Values estimated by a neural network.

| Crystal | Symmetry | System | Method | Remark | Result |
|---|---|---|---|---|---|
| AlF3 | Cmcm | O on F's site, in the growth that favours it most | ML-r²SCAN with HSE06 band edges | further charges may be stable | energy of defect formation with the Fermi level at the gap centre 1.8 eV |
| orthorhombic C4H6CuO5 | Pmn21 | platinum substitutional on copper | an ML model of the study of a defect (r²SCAN, against HSE06's band edges) | further charges may be stable | E_form (mid-gap Fermi level, growth conditions favoring the defect) 2.3 eV |
| monoclinic Y3ONS2 | C2/m | zirconium substitutional on yttrium, in the growth that favours it most | ML-r²SCAN with HSE06 band edges | further charges may be stable | energy of defect formation with the Fermi level at the gap centre -0.2 eV |
| InVO4 | I41/a | In on V's site, in the growth that favours it most | ML-r²SCAN with HSE06 band edges | further charges may be stable | energy of defect formation with the Fermi level at the gap centre 3.4 eV |
| Sr2UAg4SbS8 | C2/m | interstitial S, in the growth that favours it most | ML-r²SCAN+rVV10 with HSE06 band edges | further charges may be stable | energy of defect formation with the Fermi level at the gap centre 0.8 eV |
| CaMg2Bi2 | P-3m1 | Pb on Bi's site, in the growth that favours it most | ML-r²SCAN+rVV10 with HSE06 band edges | further charges may be stable | energy of defect formation with the Fermi level at the gap centre 0.1 eV |
| orthorhombic Au2C3S10 | Cmc21 | silicon substitutional on carbon | an ML model of the study of a defect (r²SCAN+rVV10, against HSE06's band edges) | further charges may be stable | E_form (mid-gap Fermi level, growth conditions favoring the defect) 1.4 eV |
| monoclinic Y4GeO8 | C2/m | yttrium-on-germanium antisite defect, in the growth that favours it most | ML-r²SCAN with HSE06 band edges | further charges may be stable | energy of defect formation with the Fermi level at the gap centre 0.6 eV |
| Mg3HgSe4 | P-43m | N on Se's site | an ML model of the study of a defect (r²SCAN, against HSE06's band edges) | further charges may be stable | E_form (mid-gap Fermi level, growth conditions favoring the defect) 3.4 eV |
| Cu2HgSiS4 | Pmn21 | Nd on Hg's site, in the growth that favours it most | ML-r²SCAN with HSE06 band edges | further charges may be stable | energy of defect formation with the Fermi level at the gap centre 1.2 eV |
| beta-strontium monoaluminate | P63 | boron substitutional on oxygen, in the growth that favours it most | ML-r²SCAN with HSE06 band edges | further charges may be stable | energy of defect formation with the Fermi level at the gap centre 3.3 eV |
| monoclinic MgSO4·H2O | C2/c | fluorine substitutional on oxygen, in the growth that favours it most | ML-r²SCAN with HSE06 band edges | further charges may be stable | energy of defect formation with the Fermi level at the gap centre 1.8 eV |
| BiTl2S4Cl | P-1 | S vacancy, in the growth that favours it most | ML-r²SCAN+rVV10 with HSE06 band edges | further charges may be stable | energy of defect formation with the Fermi level at the gap centre 0.4 eV |
| CuBO2 | I-42d | N on O's site, in the growth that favours it most | ML-r²SCAN with HSE06 band edges | further charges may be stable | energy of defect formation with the Fermi level at the gap centre 1.4 eV |
| Ba3SnP3 | P21/c | C on P's site, in the growth that favours it most | ML-r²SCAN+rVV10 with HSE06 band edges | further charges may be stable | energy of defect formation with the Fermi level at the gap centre 3.3 eV |
| rhombohedral Bi2Se2O | R-3m | cerium substitutional on bismuth, in the growth that favours it most | ML-r²SCAN+rVV10 with HSE06 band edges | further charges may be stable | energy of defect formation with the Fermi level at the gap centre 0.9 eV |
| Ag2ZnSnS4 | I-42m | interstitial H, in the growth that favours it most | ML-r²SCAN with HSE06 band edges | further charges may be stable | energy of defect formation with the Fermi level at the gap centre 1.1 eV |
| tetragonal GeZn3Se4 | P-4m2 | selenium-on-zinc antisite defect, in the growth that favours it most | ML-r²SCAN+rVV10 with HSE06 band edges | further charges may be stable | energy of defect formation with the Fermi level at the gap centre 1.7 eV |
| rhombohedral CsAsSe2 | R-3m | cesium self-interstitial, in the growth that favours it most | ML-r²SCAN+rVV10 with HSE06 band edges | further charges may be stable | energy of defect formation with the Fermi level at the gap centre 2.9 eV |
| GaPO4 | P3121 | Cr on Ga's site, in the growth that favours it most | ML-r²SCAN with HSE06 band edges | further charges may be stable | energy of defect formation with the Fermi level at the gap centre 0.9 eV |
| tetragonal CuLiTe | I4/mmm | copper-on-lithium antisite defect, in the growth that favours it most | ML-r²SCAN with HSE06 band edges | further charges may be stable | energy of defect formation with the Fermi level at the gap centre 0.2 eV |
| monoclinic Pa2Sr2K4Se9 | Cc | lithium substitutional on protactinium, in the growth that favours it most | ML-r²SCAN with HSE06 band edges | further charges may be stable | energy of defect formation with the Fermi level at the gap centre 1.3 eV |
| Li8TaNb7O24 | R3 | W on Nb's site, in the growth that favours it most | ML-r²SCAN with HSE06 band edges | further charges may be stable | energy of defect formation with the Fermi level at the gap centre -1.6 eV |
| triclinic Al16P8I13Br11 | P1 | tellurium substitutional on iodine | an ML model of the study of a defect (r²SCAN, against HSE06's band edges) | further charges may be stable | E_form (mid-gap Fermi level, growth conditions favoring the defect) 0.6 eV |